## FrTe$_3$F$_{13}$ (P2/c, no. 13)
ML-DFT-r2SCAN results
mean longitudinal polar phonon: 33.7 meV

## ordered Mg$_{0.5}$Cd$_{0.5}$S (I$\bar{4}$2d, no. 122)
ML-DFT-r2SCAN results
mean longitudinal polar phonon: 41.0 meV

## Hg$_2$ZnSe$_3$ (Imm2, no. 44)
ML-r²SCAN+rVV10 and r²SCAN results
mean longitudinal polar phonon: 16.7 meV

## Ca$_2$MgTeO$_6$ (Fm$\bar{3}$m, no. 225)
ML-DFT-r2SCAN results
mean longitudinal polar phonon: 56.9 meV

## Ba$_{10}$Ca$_3$Zr$_4$Ge$_3$N$_{18}$ (Cmmm, no. 65)
ML-DFT-r2SCAN results
mean longitudinal polar phonon: 46.2 meV

## Mg2TeS (I-42d)
ML-r²SCAN+rVV10 and r²SCAN results
mean longitudinal polar phonon: 43.9 meV

## Fr$_4$ZnBr$_6$ (R$\bar{3}$c, no. 167)
ML-r²SCAN+rVV10 and r²SCAN results
mean longitudinal polar phonon: 15.2 meV

## ScAl$_2$N$_3$ (C222$_1$, no. 20)
ML-DFT-r2SCAN results
mean longitudinal polar phonon: 97.2 meV

## Cu$_2$HgGeTe$_4$ (I$\bar{4}$2m, no. 121)
ML-r²SCAN+rVV10 and r²SCAN results
mean longitudinal polar phonon: 16.0 meV

## Nb$_3$At$_4$I$_2$N$_3$ (C222$_1$, no. 20)
ML-r²SCAN+rVV10 and r²SCAN results
mean longitudinal polar phonon: 41.1 meV

## Sr2V2O7 (C2/m)
ML-DFT-r2SCAN results
mean longitudinal polar phonon: 53.6 meV

## CrSn8Ge7F48 (Fmmm)
ML-DFT-r2SCAN results
mean longitudinal polar phonon: 35.4 meV

## NbPtIn (F$\bar{4}$3m, no. 216)
ML-DFT-r2SCAN results
mean longitudinal polar phonon: 25.3 meV

## Cs$_3$RbB$_4$Pd$_2$ (Cm, no. 8)
ML-DFT-r2SCAN results
mean longitudinal polar phonon: 12.0 meV

## RbBa$_2$SnSe$_4$Cl (I4/mcm, no. 140)
ML-r²SCAN+rVV10 and r²SCAN results
mean longitudinal polar phonon: 18.8 meV

## ZrNb$_3$O$_6$ (R$\bar{3}$, no. 148)
ML-DFT-r2SCAN results
mean longitudinal polar phonon: 72.6 meV

## Ca$_2$HfSi$_4$O$_{12}$ (P2$_1$/m, no. 11)
ML-DFT-r2SCAN results
mean longitudinal polar phonon: 61.5 meV

## BaSiSbP (P$\bar{1}$, no. 2)
ML-r²SCAN+rVV10 and r²SCAN results
mean longitudinal polar phonon: 17.8 meV

## C$_3$H$_5$N$_3$O$_4$S (P$\bar{1}$, no. 2)
ML-DFT-r2SCAN results
mean longitudinal polar phonon: 59.9 meV

## silver metaperiodate (AgIO$_4$) (I4$_1$/a, no. 88)
ML-DFT-r2SCAN results
mean longitudinal polar phonon: 27.0 meV

## K3WO3(AsO4) (C2/m)
ML-DFT-r2SCAN results
mean longitudinal polar phonon: 39.4 meV

## Ti2ZrNi4Te4 (I-42m)
ML-DFT-r2SCAN results
mean longitudinal polar phonon: 30.7 meV

## IrH4N3Rb (P1)
ML-r²SCAN+rVV10 and r²SCAN results
mean longitudinal polar phonon: 28.7 meV

## BeHgSi$_2$P$_4$ (I$\bar{4}$, no. 82)
ML-r²SCAN+rVV10 and r²SCAN results
mean longitudinal polar phonon: 44.1 meV